Compound; Space group; Method; Vibrational free energy (298 K) [meV/atom]
CoVW₂O₈; P2/c; ML-r²SCAN+U; 47